Machine-learning estimates, not calculations

1. P6₃/mmc BaNiO₃(10-10) with a P6₃/mmc Ru(0001) overlayer: estimated r2SCAN+rVV10 (remark: this method failed a lab check: work of separation) work of separation per unit area 1.4 J/m²
2. P-4m2 Si₃Ge(210) [diamond structure (310)] with a Pm-3m CsAu(100) overlayer: estimated r2SCAN+rVV10 work of separation per unit area 1.4 J/m²
3. Pa-3 PdAs₂(110) with a Fd-3m Fe₃O₄(100) overlayer: estimated r2SCAN+rVV10 work of separation per unit area 1.1 J/m²
4. I-42d CuGaTe₂(110) with a Pm-3m Ti₃InN(110) overlayer: estimated r2SCAN+rVV10 (remark: this method failed a lab check: work of separation) work of separation per unit area 2.7 J/m²
5. F-43m ZnTe(110) with an Ima2 Sr₂In₂O₅(100) overlayer: estimated r2SCAN+rVV10 work of separation per unit area 1.6 J/m²
6. P63/mcm Y5Si3(0001) on P63/mmc Ti3SiC2(0001): estimated r2SCAN+rVV10 work of separation per unit area 3.4 J/m²
7. I4/mmm Ba₂HfS₄(001) with a P6₃/mmc Zr₂InN(10-10) overlayer: estimated r2SCAN+rVV10 (remark: this method failed a lab check: work of separation) work of separation per unit area 1 J/m²
8. P6₃/mmc Mg(0001) with an I4/mmm TiAl₃(101) overlayer: estimated r2SCAN+rVV10 work of separation per unit area 2 J/m²
9. C2/m TaTe₂(20-1) with a R-3 Mo₃Te₄(11-20) overlayer: estimated r2SCAN+rVV10 work of separation per unit area 0.4 J/m²
10. P-4m2 AlInAs₂(100) [zincblende (110)] with an I-43d Y₂C₃(110) overlayer: estimated r2SCAN+rVV10 (remark: this method failed a lab check: work of separation) work of separation per unit area 1.9 J/m²
11. I-43d Y₂C₃(100) with a Fm-3m NdSe(100) overlayer: estimated r2SCAN+rVV10 work of separation per unit area 1.3 J/m²
12. Fd-3m LaPt₂(100) with a Pnma Ir₂Si(010) overlayer: estimated r2SCAN+rVV10 work of separation per unit area 3.3 J/m²
13. P-3m1 La₂O₃(0001) with a Fm-3m Pd(110) overlayer: estimated r2SCAN+rVV10 (remark: this method failed a lab check: work of separation) work of separation per unit area 1.4 J/m²
14. Pm-3m Ti3AlC(111) on Fm-3m PtIn2(111): estimated r2SCAN+rVV10 work of separation per unit area 2.5 J/m²
15. R-3m KYS₂(10-14) with an Im-3m Li(110) overlayer: estimated r2SCAN+rVV10 (remark: this method failed a lab check: work of separation) work of separation per unit area 0.6 J/m²
16. Pm-3m YAg(111) with a P6/mmm BaAg₅(10-10) overlayer: estimated r2SCAN+rVV10 work of separation per unit area 2.2 J/m²
17. Pnma SrSnO₃(010) with a Pmc2₁ InGaN₂(100) [wurtzite (11-20)] overlayer: estimated r2SCAN+rVV10 work of separation per unit area 3.1 J/m²
18. Fm-3m YSe(100) on Cmcm TiSi2(021): estimated r2SCAN+rVV10 work of separation per unit area 1.7 J/m²
19. P63/mcm Zr5Al3C(10-10) on Fm-3m MgS(100): estimated r2SCAN+rVV10 (remark: this method failed a lab check: work of separation) work of separation per unit area 0.9 J/m²
20. I4/mcm BaTe₂(112) with a Pnma Sr₃SiO(100) overlayer: estimated r2SCAN+rVV10 work of separation per unit area 1.2 J/m²
21. Fdd2 Sr3P4(100) on R-3m CdCN2(01-12): estimated r2SCAN+rVV10 work of separation per unit area 0.7 J/m²
22. Fm-3m YSb(100) with a P6₃/mmc NbSe₂(0001) overlayer: estimated r2SCAN+rVV10 work of separation per unit area 0.7 J/m²
23. P-3m1 CaI₂(0001) with a Fd-3m LaRh₂(111) overlayer: estimated r2SCAN+rVV10 (remark: this method failed a lab check: work of separation) work of separation per unit area 0.5 J/m²
24. Pm-3n Nb₃Ge(111) with an I4/mmm NbGa₃(101) overlayer: estimated r2SCAN+rVV10 work of separation per unit area 3.9 J/m²
25. Pm-3m RbCaF₃(100) with a F-43m InSb(110) overlayer: estimated r2SCAN+rVV10 work of separation per unit area 0.3 J/m²
26. P-62m Pd₂Si(10-10) with a P-42₁c Pd₄S(100) overlayer: estimated r2SCAN+rVV10 work of separation per unit area 3.5 J/m²
27. R-3 TiNb₃O₆(10-11) with a Pnma Ni₃B(011) overlayer: estimated r2SCAN+rVV10 (remark: this method failed a lab check: work of separation) work of separation per unit area 1.7 J/m²
28. P-3m1 Ag₂F(10-10) with a Pm-3m PrCd(100) overlayer: estimated r2SCAN+rVV10 work of separation per unit area 3.2 J/m²
29. P-6m2 MoC(11-20) with a Fm-3m Au(110) overlayer: estimated r2SCAN+rVV10 work of separation per unit area 2.9 J/m²
30. Fm-3m Ca(110) on P63/mmc AuSn(10-11): estimated r2SCAN+rVV10 work of separation per unit area 2.5 J/m²
31. Ta-ended Ta₂AlC(0001) (211 MAX structure)–Pt(111) interface: estimated r2SCAN+rVV10 (remark: this method has passed no lab check, and failed one on pairs that react) interface separation energy 6 J/m²
32. I4/mmm Pt2Si(112) on P-6m2 WC(10-10): estimated r2SCAN+rVV10 work of separation per unit area 3.2 J/m²